Estimated by a model fitted to DFT

At the ML-estimated HSE06 level, the ($\mathrm{Na_{i}}$ + $\mathrm{N_{i}}$) complex in ferroelectric orthorhombic HfO$_2$ shows a binding energy of the complex for $\mathrm{N_{i}}^{+2}$ + $\mathrm{Na_{i}}^{+1}$ -> ($\mathrm{N_{i}}$-$\mathrm{Na_{i}}$)$^{+3}$ (> 0 is attractive) of -0.14 eV.